Machine-learning estimates for possibly hypothetical materials.

A (211) slab of TiTaPdPt (space group P4mm, tetragonal) was studied in ML-DFT-r2SCAN, where its workfunction equals 4.12 eV.
Within ML-r2SCAN+rVV10, VH2 (111) (Fm-3m) on top of CuAlO2 (10-10) (P63/mmc) (remark: this method failed a lab check) is found to have a work of separation per unit area of 0.89 J/m².
Within ML-r2SCAN+rVV10, a (001) slab of K2Ba3Ti4O11F2 (space group I4/mmm, tetragonal) is found to have an ionisation energy of 3.59 eV.
ScReS3Cl (space group P-1, triclinic) (temperature: 300) was studied in ML-r2SCAN+rVV10, where its direction-averaged phonon thermal conductivity of the isotopically pure crystal at 300 K from the Boltzmann transport equation with r2SCAN equals 9.2 W/(m·K).
Within ML-DFT-r2SCAN, the ScNi/AlN (0001) contact is found to have an interface energy per unit area of 1.47 J/m².
Rh2MgO4 (space group C2/m, monoclinic) was studied in ML-DFT-r2SCAN (remark: without LO-TO splitting), where its maximum zone-center phonon frequency (no LO-TO splitting) equals 634 cm^-1.
TiSi2 (111) (C54 type) with a NiAl (110) overlayer was studied in ML-r2SCAN+rVV10 (remark: this method failed a lab check), where its interface separation energy equals 2.50 J/m².
GdBiV2O8 (space group I-4m2, tetragonal) was studied in ML-DFT-r2SCAN, where its effective hole mass equals 1.67 m₀.
sodium tetrasilicate (space group P21/c, monoclinic) was studied in ML-r2SCAN+rVV10, where its compression modulus equals 53 GPa.
Within ML-DFT-r2SCAN, LiBSeTe (space group Cc, monoclinic) is found to have a direction-averaged phonon thermal conductivity of the isotopically pure crystal at 300 K from the Boltzmann transport equation with r2SCAN of 6.4 W/(m·K).
Within ML-r2SCAN+rVV10, Cd4AsS2F (space group I-42m, tetragonal) is found to have an effective hole mass of 0.80 m₀.
KCo3Fe(PO4)3 (space group Pnnm) (at 300 K) was studied in ML-r2SCAN+U, where its isotopically pure lattice thermal conductivity equals 2.49 W/(m·K).
the LaSc0.5Ga0.5O3/LaLu0.5Al0.5O3 heterojunction on Ba0.5Pb0.5Hf0.25Sn0.75O3(001) was studied in an ML model of a dielectric-dependent hybrid + spin-orbit coupling (remark: this method failed a lab check), where its valence band offset (LaGa0.5Sc0.5O3 relative to LaAl0.5Lu0.5O3) equals -0.19 eV.
Within ML-DFT-r2SCAN, Si8Ru2Rh5 (space group Imma, orthorhombic) is found to have a formation energy of -0.65 eV/atom.
the Ru (0001)–monolayer α-In2Se3 (tetrahedral In down) interface was studied in ML-r2SCAN+rVV10 with HSE06 band edges (remark: this method failed a lab check), where its electron Schottky barrier equals 0.15 eV.
The point defect N(O) in BiCuW2O8 (space group P-1, triclinic) was studied in ML-DD-RSH-CAM (remark: further charges may be stable), where its acceptor level (0/-1) above E_v equals 1.54 eV.